Properties predicted by machine learning for possibly hypothetical materials (not simulated directly):

We ran ML-r2SCAN+rVV10 on Li3Sb(110) deposited on Cu2HgSiSe4(010) (remark: this method failed a lab check) and found that its work of separation is 0.7 J/m².
We ran ML-r2SCAN+rVV10 on Cr(110) deposited on ε-GaSe(0001) (remark: this method failed a lab check) and found that its work of separation is 1.0 J/m².
We ran ML-r2SCAN+rVV10 on Fd-3m C(100) on Cmcm NbB(001) (remark: this method failed a lab check) and found that its work of separation is 4.7 J/m².
We ran ML-r2SCAN+rVV10 on AlN(10-10) deposited on fcc Co(110), fit 4 (remark: this method failed a lab check) and found that its work of separation is 2.7 J/m².
When W2B(001) deposited on W2C(101) is calculated with ML-r2SCAN+rVV10 (remark: this method failed a lab check), the work of separation is 5.8 J/m².
We ran ML-r2SCAN+rVV10 on MgAu(111) deposited on AlInP2(001) [zincblende (100)] (remark: this method failed a lab check) and found that its work of separation is 1.4 J/m².
We ran ML-r2SCAN+rVV10 on I4/mmm TiH2(101) on Fm-3m TaC(100) (remark: this method failed a lab check) and found that its work of separation is 2.3 J/m².
When Pnma Sb2S3(100) on P6322 CaTa4O11(10-12) is calculated with ML-r2SCAN+rVV10 (remark: this method failed a lab check), the work of separation is 0.6 J/m².
We ran ML-r2SCAN+rVV10 on ThO2(111) deposited on GeSe(100) (remark: this method failed a lab check) and found that its work of separation is 0.5 J/m².
We ran ML-r2SCAN+rVV10 on Ru5Si3(110) deposited on Sb2Se3(100) (remark: this method failed a lab check) and found that its work of separation is 2.1 J/m².
We ran ML-r2SCAN+rVV10 on MnTe(10-10) deposited on InBi(001) (remark: this method failed a lab check) and found that its work of separation is 0.3 J/m².
When Na(110) deposited on LiNbO3(11-20) is calculated with ML-r2SCAN+rVV10 (remark: this method failed a lab check), the work of separation is 0.9 J/m².
When Ni2Si(001) deposited on PtS2(0001) is calculated with ML-r2SCAN+rVV10 (remark: this method failed a lab check), the work of separation is 1.4 J/m².
When AlP(110) deposited on Ge(111) is calculated with ML-r2SCAN+rVV10 (remark: this method failed a lab check), the work of separation is 1.4 J/m².
When Cu2ZnSiS4(010) deposited on CuAlSe2(110) is calculated with ML-r2SCAN+rVV10 (remark: this method failed a lab check), the work of separation is 0.5 J/m².
We ran ML-r2SCAN+rVV10 on Fm-3m Pb(100) on P-3m1 La2O3(0001), fit 2 (remark: this method failed a lab check) and found that its work of separation is 0.5 J/m².